Calculated results with some random noise added

| Crystal | Symmetry | System | Theory | Remark | Result |
|---|---|---|---|---|---|
| Al2O3 | C2/m | -1 state of mobile interstitial Br, θ-phase | approximate r2SCAN | In r2SCAN a form with the displaced host atom further from the guest, or the host further rearranged, lies up to 0.5 eV below the lowest compact form | migration barrier (along [0 1 0]) 1.39 eV |
| fcc Ni | - | Al_Ni with a neighbouring V_Ni | approximate r2SCAN | - | activation energy for migration (in all three dimensions) 1.16 eV |
| ZrSiO4 | I41/amd | P on interstitial sites in charge state +5, zircon-type | approximate HSE06 | r2SCAN's barrier changed by -0.30 eV from the smaller supercell to the larger, so it may not be converged in the cell's size; In r2SCAN a form with the displaced host atom further from the guest, or the host further rearranged, lies up to 0.6 eV below the lowest compact form | rate-limiting migration barrier (along [0 0 1]) 1.53 eV |
| hexagonal La2O3 | - | Ni(i) with charge +2, unpaired electrons: 2 | approximate r2SCAN | The lowest form's or the saddle's largest moves, in the smaller cell and then in HSE06, add up to over 0.8 Å, so HSE06's value is less sure | kinetic barrier to long-range diffusion (within the (0 0 1) plane) 1.05 eV |
| GaAs | F-43m | N migration by the vacancy mechanism, zinc-blende, on As's site, paired with a vacancy of As, charge +1 | approximate r2SCAN | - | migration barrier (in all three dimensions) 2.44 eV |
| InP | - | interstitially diffusing Zr in the +4 charge state, zinc-blende | approximate r2SCAN | - | hopping barrier for long-range diffusion (in all three dimensions) 2.81 eV |
| SrTiO3 | - | interstitial Ge carrying total charge +4, tetragonal | approximate HSE06 | - | diffusion barrier (in all three dimensions) 0.77 eV |
| TiO2 | P42/mnm | Ru migration by the interstitial mechanism, rutile, charge +4, unpaired electrons: 2 | approximate r2SCAN | r2SCAN's barrier changed by -0.53 eV from the smaller supercell to the larger, so it may not be converged in the cell's size | long-range migration barrier (within the (0 0 1) plane) 1.87 eV |
| In2O3 | Ia-3 | mobile interstitial Mn in charge state +2, bixbyite, unpaired electrons: 5 | approximate r2SCAN | - | hopping barrier for long-range diffusion (in all three dimensions) 0.58 eV |
| GaN | - | interstitial As atoms in charge state +3, wurtzite | approximate HSE06 | - | migration energy (within the (0 0 1) plane) 1.18 eV |
| C | Fd-3m | B migration by the vacancy mechanism, diamond-cubic, on C's site, paired with a vacancy of C, charge -1, unpaired electrons: 2 | approximate HSE06 | - | migration barrier (in all three dimensions) 4.22 eV |
| wurtzite ZnO | - | -2 state of vacancy-mediated Ni_Zn (V_Zn partner), unpaired electrons: 2 | approximate r2SCAN | - | migration energy (within the (0 0 1) plane) 1.39 eV |
| GaP | - | Cu_i^+1, zinc-blende | approximate r2SCAN | - | migration barrier (in all three dimensions) 0.25 eV |
| CdTe | F-43m | C migration by the interstitial mechanism, zinc-blende, charge 0, unpaired electrons: 2 | approximate HSE06 | If the spin changes on the way, to 0 unpaired electrons, the barrier in r2SCAN could be as low as 0.78 eV; If the spin changes on the way, to 0 unpaired electrons, the barrier in HSE06 could be as low as 0.80 eV | migration enthalpy (in all three dimensions) 0.83 eV |
| polar orthorhombic HfO2 | - | Si on interstitial sites carrying total charge 0 | approximate HSE06 | - | rate-limiting migration barrier (along [0 0 1]) 1.26 eV |
| AlAs | - | +1 state of interstitial Cl, zinc-blende | approximate r2SCAN | - | migration enthalpy (in all three dimensions) 1.44 eV |
| Si | Fd-3m | Ti migration by the interstitial mechanism, diamond-cubic, charge +1, unpaired electrons: 3 | approximate r2SCAN | - | energy barrier for diffusion (excluding formation) (in all three dimensions) 1.74 eV |
| ZnS | F-43m | mobile interstitial Ga with charge +1, zinc-blende | approximate r2SCAN | - | migration enthalpy (in all three dimensions) 0.13 eV |
| orthorhombic Si2N2O | - | interstitial Pd in charge state +1, unpaired electrons: 1 | approximate HSE06 | - | long-range migration barrier (along [0 0 1]) 0.38 eV |
| BN | F-43m | F migration by the vacancy mechanism, zinc-blende, on N's site, paired with a vacancy of N, charge +3 | approximate HSE06 | The guest and the vacancy have formal charges of one sign, so they may repel, and be kept together only by the definition | diffusion barrier (in all three dimensions) 5.96 eV |
| crystalline InGaZnO4, with Ga and Zn ordered in rows | - | diffusing Li interstitials carrying total charge +1 | approximate r2SCAN | - | long-range migration barrier (along [0 1 0]) 0.37 eV |
| CaF2 | Fm-3m | +4 state of Zr(i), fluorite-type | approximate r2SCAN | 2 of the search's elastic bands or relaxations gave no result, which could hide a lower path; In r2SCAN a form with the displaced host atom further from the guest, or the host further rearranged, lies up to 0.8 eV below the lowest compact form; The r2SCAN search in 324 sites also met a path whose top is at only about 2.4 eV; The lowest form's or the saddle's largest moves, in the smaller cell and then in HSE06, add up to over 0.8 Å, so HSE06's value is less sure | migration energy (in all three dimensions) 2.63 eV |
| YF3 | Pnma | Si migration by the interstitial mechanism, orthorhombic, charge +4 | approximate HSE06 | 1 of the search's elastic bands or relaxations gave no result, which could hide a lower path | migration barrier (along [0 1 0]) 2.24 eV |
| bixbyite Y2O3 | - | +2 state of the Ta interstitial, unpaired electrons: 3 | approximate r2SCAN | If the spin changes on the way, to 1 unpaired electrons, the barrier in r2SCAN could be as low as 2.12 eV; If the spin changes on the way, to 1 unpaired electrons, the barrier in HSE06 could be as low as 2.26 eV | energy barrier for diffusion (excluding formation) (in all three dimensions) 2.72 eV |